* Be3Si3P2N4 in R-3, temperature: 300: ML-r2SCAN average LTC at 300 K excluding isotope scattering, from r2SCAN Boltzmann transport calculations 103 W/(m·K)
* Zn4SeS2O in P-43m, evaluated at temperature T = 300 K: ML-r2SCAN kL (no isotope scattering) 15.6 W/(m·K)
* BiHfTaO6 in Pna2_1: ML-r2SCAN average LTC at 300 K excluding isotope scattering, from r2SCAN Boltzmann transport calculations 2.17 W/(m·K)
* Sr3In4O9 in Cmm2: ML-r2SCAN average LTC at 300 K excluding isotope scattering, from r2SCAN Boltzmann transport calculations 1.62 W/(m·K)